# Values estimated by a neural network for possibly hypothetical materials (not simulated directly)

We ran ML-r²SCAN with HSE06's shift on amorphous Ti57Nb24Bi19 oxide (remark: a learned potential made the glass; this method failed a lab check) and found that its estimated E_g (Tauc) is 3.8 eV. When a missing P atom in ZnSiP₂ in Pna2₁, orthorhombic (growth conditions giving the lowest defect formation energy) is calculated with ML-r²SCAN with HSE06 band edges (remark: further charges may be stable), the defect formation energy E^f for a mid-gap Fermi level is 2.6 eV.